{"formula": "triclinic Co₄Cs₁₀O₉", "sg": "P1̄, no. 2", "xc": "ML-DFT-HSE06", "estimated band gap [eV]": 2.86}
{"formula": "orthorhombic Al₂BiNdO₆", "sg": "Imm2, no. 44", "xc": "ML-DFT-HSE06", "remark": "4f levels left out", "estimated band gap [eV]": 4.54}
{"formula": "tetragonal BaHfOS₂", "sg": "P4/mmm, no. 123", "xc": "ML-QSGW", "estimated band gap [eV]": 3.11}
{"formula": "Se2IH", "sg": "C2/c", "xc": "ML-DFT-HSE06", "estimated band gap [eV]": 1.60}
{"formula": "orthorhombic CuGePS", "sg": "Pca2₁, no. 29", "xc": "ML-DFT-HSE06", "estimated band gap [eV]": 1.32}
{"formula": "Mg8Cd7ZnSe8S8", "sg": "Cm", "xc": "ML-HSEsol", "estimated band gap [eV]": 2.64}
{"formula": "tetragonal AgCuO₄P", "sg": "P4/m, no. 83", "xc": "ML-DFT-HSE06", "estimated band gap [eV]": 3.01}
{"formula": "Fe3V(PO4)4", "sg": "Pm", "xc": "ML-DFT-HSE06", "estimated band gap [eV]": 2.49}
{"formula": "monoclinic Na₄O₅Te", "sg": "C2/c, no. 15", "xc": "ML-GW (G0W0@HSE06)", "estimated band gap [eV]": 5.66}
{"formula": "tetragonal K₂CaF₄·2H₂O", "sg": "I4̄2m, no. 121", "xc": "ML-DFT-HSE06", "estimated band gap [eV]": 7.99}
{"formula": "PaTe2P", "sg": "Pnma", "xc": "ML-DFT-HSE06", "estimated band gap [eV]": 0.22}
{"formula": "hexagonal HISeSr", "sg": "P6₃mc, no. 186", "xc": "ML-DFT-HSE06", "estimated band gap [eV]": 4.48}
{"formula": "orthorhombic InS₂Se₂Ta₂", "sg": "Imm2, no. 44", "xc": "ML-DFT-HSE06", "estimated band gap [eV]": 0.00}
{"formula": "Cu4SnTe4", "sg": "P1", "xc": "ML-DFT-HSE06", "estimated band gap [eV]": 0.10}
{"formula": "orthorhombic ordered Ba₀.₅Sr₀.₅Si₂", "sg": "Pnma, no. 62", "xc": "ML-DFT-HSE06", "estimated band gap [eV]": 1.29}
{"formula": "monoclinic N₅Na₅V₂", "sg": "C2/m, no. 12", "xc": "ML-DFT-HSE06", "estimated band gap [eV]": 2.29}
{"formula": "monoclinic S₅Sr₂Y₂", "sg": "P2₁/m, no. 11", "xc": "ML-DFT-HSE06", "estimated band gap [eV]": 2.60}
{"formula": "Al24NbV7O56", "sg": "Fmm2", "xc": "ML-DFT-HSE06", "estimated band gap [eV]": 3.43}
{"formula": "LiAg11V12F72", "sg": "C2/m", "xc": "ML-DFT-HSE06", "estimated band gap [eV]": 2.00}
{"formula": "monoclinic F₁₃K₅Nb₂", "sg": "C2/m, no. 12", "xc": "ML-DFT-HSE06", "estimated band gap [eV]": 2.31}
{"formula": "tetragonal CaCu₂O₄", "sg": "I4₁/a, no. 88", "xc": "ML-GW (G0W0@r2SCAN)", "estimated band gap [eV]": 1.78}
{"formula": "hexagonal InPSr", "sg": "P6₃/mmc, no. 194", "xc": "ML-DFT-HSE06", "estimated band gap [eV]": 0.15}
{"formula": "orthorhombic N₂RaS₂TaV", "sg": "Fmmm, no. 69", "xc": "ML-DFT-HSE06", "estimated band gap [eV]": 0.44}
{"formula": "triclinic Li₇NaO₁₂Zr₄", "sg": "P1̄, no. 2", "xc": "ML-DFT-HSE06", "estimated band gap [eV]": 5.81}